Within ML-DFT (r2SCAN), the Zn₂NiBa₂ (112̄0) surface [No. 166] is found to have a work function of 2.53 eV. the PtCeSi₂ (131) surface [No. 63] was studied in ML-DFT (r2SCAN), where its γ_surf equals 1.31 J/m². a Cmc2₁ Ag₅SbS₄ (110)/P4mm BaTiO₃ (100) junction was studied in ML-r²SCAN+rVV10 (remark: this method failed a lab check), where its interfacial work of separation equals 0.64 J/m². Within ML-r²SCAN+rVV10, S-Se-Ge glass (38 at.% Se and 15 at.% Ge, balance S) (remark: a learned potential made the glass) is found to have an E-modulus of 11.4 GPa. Zr₂Lu₃N₄ [No. 164] was studied in ML-DFT (r2SCAN), where its bulk modulus equals 169 GPa. a Fm3̄m Li₂Se (110)/Pnma GeSe (100) heterostructure was studied in ML-r²SCAN+rVV10 with HSE06 band edges, where its valence band step from GeSe to Li₂Se equals -1.05 eV. a Nb₃Te contact to ZnO (0001̄) was studied in ML-DFT (r2SCAN), where its interfacial energy σ equals -1.64 J/m². Antisite Se on the O sublattice in GeSeO [No. 14] was studied in ML-r²SCAN+rVV10 with HSE06 band edges (remark: further charges may be stable), where its (+1/0) level relative to the valence band maximum equals 0.45 eV. Within ML-DFT (r2SCAN), SiC glass (atomic ratio Si:C = 45:55, density 2.315 g/cm³) (remark: a learned potential made the glass) is found to have a zero-frequency dielectric constant of 11.4. a P2₁3 CoSi (100)/6H SiC (0001)B junction was studied in ML-r²SCAN+rVV10 (remark: this method failed a lab check), where its interfacial work of separation equals 3.89 J/m². Within ML-r²SCAN+rVV10 with HSE06 band edges, an I4/mmm Na₂HgO₂ (001)/Amm2 BaTiO₃ (100) heterostructure is found to have a valence band step from BaTiO₃ to Na₂HgO₂ of 0.07 eV. Within ML-r²SCAN+rVV10 with HSE06 band edges, Cmcm Zr₃AlN (001)/Pmc2₁ AlGaN₂ (110) [wurtzite (10-10)], coincidence cell 3 (remark: this method failed a lab check) is found to have an n-SBH of 1.53 eV. A Pt atom occupying a Si lattice site in silicon carbide [No. 216] was studied in ML-r²SCAN with HSE06 band edges (remark: further charges may be stable), where its (+1/0) level relative to the valence band maximum equals 1.28 eV. The (110) surface of Al [Fm-3m] was studied in an ML model of the study of adsorption in HSE06 (starting from r²SCAN's structures), where its Ead of H using HSE06 equals -0.14 eV. NbCrO₅ [No. 11] (for T = 300 K) was studied in ML-DFT (r2SCAN), where its lattice thermal conductivity κ_pure of isotopically pure material equals 5.3 W/(m K). a Sc₅Si₃ contact to AlGaN₂ (101̄0) was studied in ML-r²SCAN with HSE06 band edges (remark: this method failed a lab check), where its n-SBH equals 1.53 eV. Nb3Sn on InAlP2(001) was studied in ML-DFT (r2SCAN), where its interfacial energy σ equals 0.09 J/m². Within ML-DFT (r2SCAN), the (112) surface of Eu2Nb [Pnma] is found to have a work function of 2.81 eV. Within ML-DFT (r2SCAN), a neutral Tl vacancy in TlLa₃Ba₃O₁₄ [No. 187] (at the Tl-rich extreme) is found to have an energy of formation of 4.23 eV. Within ML-r²SCAN+rVV10 with HSE06 band edges, Im-3m Mo(110) on Cmc21 Bi2GeO5(100) (remark: this method failed a lab check) is found to have an n-SBH of 0.91 eV. Within ML-r²SCAN+D4, a neutral S vacancy in Fe₂BaS₄ [No. 97] (at the S-rich extreme) is found to have an energy of formation of 2.52 eV. Within ML-DFT (r2SCAN), crystalline W₃Ag deposited on ZrO₂ (remark: a learned potential made the glass; this method failed a lab check) is found to have a gate electrode EWF of 3.95 eV. amorphous Ni72Hf16Ge12 oxide was studied in ML-DFT (r2SCAN) (remark: a learned potential made the glass), where its zero-frequency dielectric constant equals 13.2. Within ML-hybrid DFT (HSE06), the FeAgGe₂O₆ (111̄) surface [No. 15] (from the bulk band edges) is found to have an ionization potential of 7.65 eV. CrScBi₂O₆ [No. 14] was studied in ML-r²SCAN+U (remark: without LO-TO splitting), where its highest optical phonon frequency at Γ equals 647 1/cm. A neutral Ge vacancy in Ga₃CoYGe [No. 107] (at the Ge-rich extreme) was studied in ML-DFT (r2SCAN), where its energy of formation equals 1.39 eV. ZrAu₂Pt₂O₅ [No. 1] was studied in ML-DFT (r2SCAN), where its enthalpy of formation equals -1.30 eV per atom. the junction between CaTiO₃ and Ba₀.₅Pb₀.₅Sn₀.₂₅Ti₀.₇₅O₃, (001) orientation, at the in-plane lattice constant of SrTiO₃ was studied in an ML model of a dielectric-dependent hybrid+SOC (remark: this method failed a lab check), where its conduction band step from CaTiO₃ to Ba₀.₅Pb₀.₅Sn₀.₂₅Ti₀.₇₅O₃ equals -0.36 eV. Within ML-DFT (r2SCAN), the CrZrB (111) surface [No. 129] is found to have a work function of 4.09 eV. Within an ML model of a learned potential, SiYON glass (26.8 at.% Si, 9.4 at.% Y, 56.2 at.% O and 7.7 at.% N) is found to have a mass density of 3.13 g/cc. Within ML-r²SCAN+rVV10, the In (101)/Pb-terminated PbTiO₃ (100) interface (remark: this method failed a lab check) is found to have an interfacial work of separation of 0.52 J/m². Within ML-DFT (r2SCAN), Pt4Au3Bi [I4/mmm] is found to have a Drude plasma energy ħΩ_p of 4.59 eV.